BeLaCuO₂(BO₃) in P4bm by ML-r²SCAN => Poisson's ratio σ 0.292
Cs₃(B₁₂H₁₂)Cl in R-3m by ML-r²SCAN => Poisson's ratio σ 0.250
Sc₇Bi₃N₂ in I4/mmm by ML-r²SCAN+rVV10 => Poisson's ratio σ 0.282
Ta₄Al₁₁Ge in Pmmm by ML-r²SCAN => Poisson's ratio σ 0.198
La3Ag2Au9 in Immm by ML-r²SCAN => Poisson's ratio σ 0.394
SnSc₆Se₈ in Fm-3m by ML-r²SCAN => Poisson's ratio σ 0.251
Sr₂MgSi₂ in C2/m by ML-r²SCAN => Poisson's ratio σ 0.195
VCo3SnMo7 in Cmmm by ML-r²SCAN => Poisson's ratio σ 0.301
Ti₆Rh₁₆Si₇ in Fm-3m by ML-r²SCAN => Poisson's ratio σ 0.333
C4H8I2NpO3 in C2/c by ML-r²SCAN+rVV10 => Poisson's ratio σ 0.289
Ba₄Au₃Si in Pmm2 by ML-r²SCAN => Poisson's ratio σ 0.320
BaSrGa4 in Pnma by ML-r²SCAN => Poisson's ratio σ 0.208
Mg₅Ga₉Ni₁₄Pt₁₂ in Pm by ML-r²SCAN => Poisson's ratio σ 0.332
Cr₂Co₄Ni₈BP in P2/m by ML-r²SCAN => Poisson's ratio σ 0.305
ReZrCSe in P-4 by ML-r²SCAN => Poisson's ratio σ 0.276
Ba24Al7GaS32Cl8 in P-1 by ML-r²SCAN+rVV10 => Poisson's ratio σ 0.285
Cs₂CaP₂O₇ in P2₁/c by ML-r²SCAN => Poisson's ratio σ 0.278
Ga₃Rh in Fm-3m by ML-r²SCAN => Poisson's ratio σ 0.424
Sc₂IrRu₃Ge₄ in P-4m2 by ML-r²SCAN => Poisson's ratio σ 0.346
Mg₆GeO₈ in Fm-3m by ML-r²SCAN => Poisson's ratio σ 0.195
BaCu2 in P63/mmc by ML-r²SCAN => Poisson's ratio σ 0.321
Ta₂RhRu in P4/mmm by ML-r²SCAN => Poisson's ratio σ 0.365
Sr₄Mn₃CuAs₈Pt₄ in P-6m2 by ML-r²SCAN => Poisson's ratio σ 0.320
Zr6H4CuRh5 in P-1 by ML-r²SCAN+rVV10 => Poisson's ratio σ 0.361
LaWMnP2 in I-4m2 by ML-r²SCAN => Poisson's ratio σ 0.304
CuPt₄Al₂ in R-3m by ML-r²SCAN => Poisson's ratio σ 0.337
C5H5NOS in Pna21 by ML-r²SCAN+rVV10 => Poisson's ratio σ 0.306
TaMgSe₄ in P2/m by ML-r²SCAN+rVV10 => Poisson's ratio σ 0.299
DyVPd₂Pt₃ in Pnma by ML-r²SCAN => Poisson's ratio σ 0.326
Sc₆Ta₆Mn₁₆IrPd₃ in P4mm by ML-r²SCAN => Poisson's ratio σ 0.250
LaZrBiSb in P-1 by ML-r²SCAN => Poisson's ratio σ 0.270
Ca₇NiMo₂W₂O₂₀ in P2₁ by ML-r²SCAN+U => Poisson's ratio σ 0.279